- orthorhombic SrHfCu10 [Pmmm, no. 47], Sr–Cu exchange defect, charge: 0: ML-DFT-r2SCAN energy cost of swapping two nearby atoms 2.91 eV
- tetragonal NdCoB [P4/nmm, no. 129], Nd–Co exchange defect, charge: 0: ML-DFT-r2SCAN energy cost of swapping two nearby atoms 5.23 eV
- orthorhombic cadmium pyroniobate (Cd2Nb2O7) [Cmc21, no. 36], Nb–Cd exchange defect, charge: 0: ML-DFT-r2SCAN energy cost of swapping two nearby atoms 1.73 eV
- trigonal GaAl5O9 [P3c1, no. 158], Al–Ga exchange defect, charge: 0: ML-DFT-r2SCAN energy cost of swapping two nearby atoms -0.16 eV
- LaPt [Cmcm], La and Pt on each other's sites, charge: 0: ML-DFT-r2SCAN energy cost of swapping two nearby atoms 4.30 eV
- orthorhombic Sr3Mg2Ni18O32 [Amm2, no. 38], Sr–Ni exchange defect, charge: 0: ML-r²SCAN+U energy cost of swapping two nearby atoms 3.14 eV
- hexagonal TiReSi [P-62m, no. 189], Re–Ti exchange defect, charge: 0: ML-DFT-r2SCAN energy cost of swapping two nearby atoms 2.58 eV
- CrAl [P4/mmm], Al and Cr on each other's sites, charge: 0: ML-DFT-r2SCAN energy cost of swapping two nearby atoms 0.84 eV
- orthorhombic ScAu [Pnma, no. 62], Sc–Au exchange defect, charge: 0: ML-DFT-r2SCAN energy cost of swapping two nearby atoms 2.71 eV
- orthorhombic MnCo2O5 [Pbcn, no. 60], Mn–Co exchange defect, charge: 0: ML-r²SCAN+U energy cost of swapping two nearby atoms 0.62 eV
- orthorhombic Ga2RhSn [Imm2, no. 44], Rh–Ga exchange defect, charge: 0: ML-DFT-r2SCAN energy cost of swapping two nearby atoms 1.50 eV
- tetragonal RbAl6O2N5 [P-4m2, no. 115], Al–O exchange defect, charge: 0: ML-r²SCAN+rVV10 energy cost of swapping two nearby atoms 10.10 eV
- cubic Pd3In7 [Im-3m, no. 229], In–Pd exchange defect, charge: 0: ML-DFT-r2SCAN energy cost of swapping two nearby atoms 1.90 eV
- Ge2SeS [C2], S and Se on each other's sites, charge: 0: ML-r²SCAN+rVV10 energy cost of swapping two nearby atoms -0.09 eV
- hexagonal La6Ga5Cu2C4O [P63/mmc, no. 194], Cu–La exchange defect, charge: 0: ML-DFT-r2SCAN energy cost of swapping two nearby atoms 3.59 eV
- tetragonal Tl10Hg3Br16 [I4/m, no. 87], Hg–Tl exchange defect, charge: 0: ML-r²SCAN+rVV10 energy cost of swapping two nearby atoms 1.22 eV
- Ag3AsS4 [Pmn21], As and S on each other's sites, charge: 0: ML-DFT-r2SCAN energy cost of swapping two nearby atoms 2.57 eV
- Si7Al [Fm-3m], Al and Si on each other's sites, charge: 0: ML-DFT-r2SCAN energy cost of swapping two nearby atoms 0.03 eV
- Ac3TiN4 [I4/m], Ti and Ac on each other's sites, charge: 0: ML-DFT-r2SCAN energy cost of swapping two nearby atoms 3.48 eV
- rhombohedral In2Ge3Te6 [R3m, no. 160], In–Ge exchange defect, charge: 0: ML-r²SCAN+rVV10 energy cost of swapping two nearby atoms -0.03 eV
- cubic GaRhAs [I-43m, no. 217], Rh–Ga exchange defect, charge: 0: ML-DFT-r2SCAN energy cost of swapping two nearby atoms 1.82 eV
- AlMoGe [Pnma], Mo and Al on each other's sites, charge: 0: ML-DFT-r2SCAN energy cost of swapping two nearby atoms 2.13 eV
- rhombohedral zinc zirconate (ZnZrO3) [R3c, no. 161], Zr–Zn exchange defect, charge: 0: ML-DFT-r2SCAN energy cost of swapping two nearby atoms 0.44 eV
- hexagonal ZrRhP [P-62m, no. 189], P–Rh exchange defect, charge: 0: ML-DFT-r2SCAN energy cost of swapping two nearby atoms 2.75 eV
- cubic Re3As7 [Im-3m, no. 229], As–Re exchange defect, charge: 0: ML-DFT-r2SCAN energy cost of swapping two nearby atoms 3.51 eV
- monoclinic Ru6P5 [P21/m, no. 11], Ru–P exchange defect, charge: 0: ML-DFT-r2SCAN energy cost of swapping two nearby atoms 3.21 eV
- triclinic Li7SmPaAlO9 [P-1, no. 2], Al–Sm exchange defect, charge: 0: ML-DFT-r2SCAN energy cost of swapping two nearby atoms 1.87 eV
- orthorhombic FeRu [Pmma, no. 51], Fe–Ru exchange defect, charge: 0: ML-DFT-r2SCAN energy cost of swapping two nearby atoms -0.07 eV
- tetragonal Mg2CdTe3 [P42/mmc, no. 131], Mg–Cd exchange defect, charge: 0: ML-r²SCAN+rVV10 energy cost of swapping two nearby atoms -0.05 eV
- TaAs3 [I4/mmm], As and Ta on each other's sites, charge: 0: ML-DFT-r2SCAN energy cost of swapping two nearby atoms 3.31 eV
- cubic Na8GeSb4 [Fd-3m, no. 227], Na–Ge exchange defect, charge: 0: ML-r²SCAN+rVV10 energy cost of swapping two nearby atoms 1.77 eV
- rhombohedral K4Ho3SbTe8 [R-3m, no. 166], Sb–Ho exchange defect, charge: 0: ML-r²SCAN+rVV10 energy cost of swapping two nearby atoms 0.15 eV